{"formula": "Br₆HoNaRb₂", "sg": "P222₁", "xc": "ML-DFT-r2SCAN", "phonon contribution to the Helmholtz free energy (T = 1000 K) [meV atom⁻¹]": -570}
{"formula": "MnHfFePd", "sg": "P4mm", "xc": "ML-DFT-r2SCAN", "spin-orbit-corrected cohesive energy E_coh [eV per atom]": 4.8}
{"formula": "Sn₇Sr₈", "sg": "P2₁3", "xc": "ML-DFT-r2SCAN", "elastic modulus (E) [GPa]": 50}
{"formula": "Sc4RhAsGa2", "sg": "R-3m", "xc": "ML-DFT-r2SCAN", "optical absorption per unit volume of a small spherical particle in water between 400 and 700 nm [μm²/μm³]": 15}
{"formula": "CsKO₉Ti₄", "sg": "C2", "xc": "ML-DFT-HSE06", "estimated band-gap energy (incl. SOC) [eV]": 4.7}
{"formula": "AlBrCl₄Sn", "sg": "C2/m", "xc": "ML-r²SCAN+rVV10 shifted to the HSE06 gap", "absorption threshold for vertical transitions at α = 1 μm⁻¹ [eV]": 4.4}
{"formula": "BaCs₂S₄Sn", "sg": "I4̄2m", "xc": "ML-DD-r²SCANH with spin-orbit coupling", "DD-r²SCANH E_g(min. direct) − E_g(fundamental) [eV]": 0.00}
{"formula": "Pd2SnS12", "sg": "P1", "xc": "ML-r²SCAN shifted to the HSE06 gap", "absorption threshold for vertical transitions at α = 1 μm⁻¹ [eV]": 2.1}